# Learned estimates of DFT results for known or invented materials

BaAg$_2$(CO$_3$)$_2$ (P$\bar{3}$) was studied in ML-r2SCAN and r2SCAN+rVV10, where its static dielectric constant ε$_0$ equals 8.1.
Within ML-r2SCAN, with HSE06's ε∞, Ra$_2$InTaO$_6$ (P1) is found to have a static dielectric constant ε$_0$ of 27.6.
Within ML-HSEsol, ordered Mg$_{0.75}$Cd$_{0.25}$Te (P$\bar{4}$m2) is found to have a static dielectric constant ε$_0$ of 7.8.
C8H6BrNS (P212121) was studied in ML-r2SCAN and r2SCAN+rVV10, where its static dielectric constant ε$_0$ equals 4.04.
Within ML-DFT-r2SCAN, KNdO$_2$ (R$\bar{3}$m) is found to have a static dielectric constant ε$_0$ of 15.9.
HgAlSiSb3 (C2221) was studied in ML-r2SCAN and r2SCAN+rVV10, where its static dielectric constant ε$_0$ equals 17.7.
Within ML-r2SCANh, PbSiO3 (Pm-3m) is found to have a static dielectric constant ε$_0$ of 79.
Within ML-HSEsol, Rb$_2$Li$_2$HfS$_4$ (C2/m) is found to have a static dielectric constant ε$_0$ of 15.4.
Within ML-r2SCAN and r2SCAN+rVV10, LiBiS2 (P3m1) is found to have a static dielectric constant ε$_0$ of 38.5.
Within ML-r2SCAN and r2SCAN+rVV10, V$_4$SiTe$_4$S$_4$ (F$\bar{4}$3m) is found to have a static dielectric constant ε$_0$ of 13.8.
Within ML-DFT-r2SCAN, Pd$_2$OBr$_2$ (I4$_1$/amd) is found to have a static dielectric constant ε$_0$ of 7.7.
Within ML-DFT-r2SCAN, Ni2Co2O4 (P21/c) is found to have a static dielectric constant ε$_0$ of 12.0.
Within ML-r2SCAN+U and HSE06, NiNpF6 (Fm-3m) is found to have a static dielectric constant ε$_0$ of 5.34.
Within ML-r2SCAN and r2SCAN+rVV10, Cs$_2$NaHoCl$_6$ (Fm$\bar{3}$m) is found to have a static dielectric constant ε$_0$ of 7.1.
Within ML-DFT-r2SCAN, Fe16Ag4ICl3O24 (C2) is found to have a static dielectric constant ε$_0$ of 12.9.
InGa$_2$As$_3$ (Cc) was studied in ML-DFT-r2SCAN, where its static dielectric constant ε$_0$ equals 14.8.
Within ML-DFT-r2SCAN, HgZn$_2$Te$_3$ (C2) is found to have a static dielectric constant ε$_0$ of 13.6.
Within ML-r2SCANh, Rb$_2$HgSiTe$_2$Se$_2$ (Fmm2) is found to have a static dielectric constant ε$_0$ of 9.8.
MgMnBr$_6$ (P$\bar{3}$1m) was studied in ML-r2SCAN+U+rVV10 and HSE06, where its static dielectric constant ε$_0$ equals 7.6.
Within ML-DFT-r2SCAN, Sr$_3$MoO$_6$ (C2/m) is found to have a static dielectric constant ε$_0$ of 27.2.
In$_4$Bi$_2$Se$_6$S$_3$ (Fddd) was studied in ML-r2SCAN and r2SCAN+rVV10, where its static dielectric constant ε$_0$ equals 36.8.
Within ML-r2SCANh, AgCaSiO$_3$(OH) (Cmmm) is found to have a static dielectric constant ε$_0$ of 9.0.
TaNbCrNO$_5$ (P2$_1$) was studied in ML-r2SCAN+U and HSE06, where its static dielectric constant ε$_0$ equals 26.8.
Within ML-DFT-r2SCAN, Na$_2$AlO(BO$_3$) (P2$_1$/c) is found to have a static dielectric constant ε$_0$ of 5.59.